Learned estimates of DFT results

Compound & Symmetry & Case & Theory & Result \\
\hline
Ru2ZrSn & Fm-3m & - & ML-DFT (r2SCAN) & elastic constant (C44) 112.8 GPa \\
BaYCuO3 & P6_3/mmc & - & ML-DFT (r2SCAN) & elastic constant (C12) 67 GPa \\
NaPdAlO4 & Imma & - & ML-DFT (r2SCAN) & electron mass (along c) 1.00 m_e \\
Zr2MnGa4Mo5Pd6 & I4/m & - & ML-DFT (r2SCAN) & longitudinal sound speed 5.35 km/s \\
KRb2Hg6Br5F10 & P-1 & - & ML-r2SCAN+rVV10 & elastic constant (C66) 9.5 GPa \\
ZnCrFeNi5W & Pmmm & - & ML-DFT (r2SCAN) & lowest plasma frequency 2.13 eV \\
C2/c Bi2Se3O10(100)/P4_12_12 TeO2(101) interface & - & - & ML-r2SCAN+rVV10 & shortest distance across 2.05 Å \\
BaMo3S6 & Amm2 & 300 K & ML-DFT (r2SCAN) & lattice thermal diffusivity 2.79 mm²/s \\